# Surrogate-model predictions for materials that may not exist (not first-principles results)

hexagonal hafnium titanium germanide (Hf3Ti2Ge3) (P63/mcm, no. 193), (10-10) face / an ML model of the study of adsorption in HSE06+D4 (starting from r²SCAN's structures) / energy change on hydrogen adsorption using the HSE06 hybrid functional with Grimme's D4 dispersion: -1.5 eV
cubic copper carbide (Cu3C) (Pm-3m, no. 221), migration of the copper vacancy, ion charge: 1, path: the easiest / ML-r²SCAN on a learned potential's paths / migration barrier: 0.6 eV
(001) monoclinic As2P surface (C2/m, no. 12), from the bulk band edges / ML-r2SCAN / valence band maximum below the vacuum level: 5.1 eV
Ti0.53Si0.27Sc0.2O1.9 glass / ML-r2SCAN (remark: a learned potential made the glass) / total dielectric constant (electronic + ionic): 16
rhombohedral MgV3Si2O8 (R-3m, no. 166) / ML-r²SCAN+U / E_form: -2.8 eV atom⁻¹
tetragonal Ba8Hf3Sb4O24 (I4/mmm, no. 139) / ML-r2SCAN / conduction-band effective mass: 0.5 m₀
V2O3(SeO3)2 (P21/c), F on O's site / ML-r²SCAN+rVV10 with HSE06 band edges (remark: further charges may be stable) / (+/0) CTL above the VBM: 2.5 eV
orthorhombic rubidium nickel phosphide (Rb2NiP2) (Cmcm, no. 63) / ML-r2SCAN / r2SCAN high-frequency relative permittivity: 6.7
rhombohedral strontium gold germanide (SrAuGe2) (R3m, no. 160), (01-12) face / ML-r²SCAN+rVV10 / E_vac − EF: 3.7 eV
P63/mmc K3Sb(0001) on Fm-3m ScN(100) / ML-r²SCAN+rVV10 with HSE06 band edges / barrier height for holes going from the film to the substrate: 0.6 eV
C10H8CoN8O2 (P-1) / ML-HSE06 / estimated band-gap energy: 3.4 eV
LaAl0.25Y0.75O3/Ba0.5Sr0.5TiO3 interface grown on LaGaO3(001) / an ML model of a dielectric-dependent hybrid + SOC (remark: this method failed a lab check) / barrier height for holes going from the first layer to the second layer: -0.2 eV
AgF (P63/mmc), (10-11) surface, from the bulk band edges / ML-HSE06 / valence band maximum below the vacuum level: 7.3 eV
amorphous Ge30Si12Se58 / ML-r²SCAN+D3 (remark: a learned potential made the glass) / energy of formation: -0.2 eV atom⁻¹
tetragonal zinc molybdenum oxide (ZnMoO4) (I-4, no. 82), (100) face / ML-r2SCAN / valence band maximum below the vacuum level: 8.5 eV
Lu2O3 (Ia-3), O vacancy / ML-DD-RSH-CAM (remark: further charges may be stable) / (0/-) CTL above the VBM: 6.6 eV
Si0.57La0.43O1.78 glass / ML-r²SCAN with HSE06's shift (remark: a learned potential made the glass; this method failed a lab check) / estimated band gap energy by the Tauc method: 6.4 eV
AgMg (110) in contact with Ga2O3 (11−20) (corundum structure) / ML-r²SCAN+rVV10 with HSE06 band edges / Ec − EF at the interface: 0.3 eV
tetragonal Ba2CaWO6 (112) deposited on trigonal Hf2N2S (01-11) / ML-r²SCAN+rVV10 (remark: this method failed a lab check) / work per unit area to separate the interface into two free surfaces: 1.5 J m⁻²
monoclinic intermetallic La4Zr4Ga3Rh9 (Cm, no. 8) / ML-r2SCAN / shear modulus of elasticity: 35 GPa
tantalum yttrium oxynitride glass (Y/(Ta+Y) = 0.29, N/(N+O) = 0.2) / ML-r²SCAN+rVV10 (remark: a learned potential made the glass) / volumetric mass density: 7.6 g/cm³
(114) tetragonal intermetallic Tb3Mn surface (P4/mmm, no. 123) / ML-r2SCAN / surface energy: 1.0 J m⁻²
tetragonal MoSi2 (001)/tetragonal BPO4 (100) interface, fit 2 / ML-r²SCAN+rVV10 with HSE06 band edges (remark: this method failed a lab check) / Ec − EF at the interface: 2.3 eV
Ti0.68Mg0.32O1.68 glass / ML-r²SCAN with HSE06's shift (remark: a learned potential made the glass; this method failed a lab check) / estimated band gap energy by the Tauc method: 4.2 eV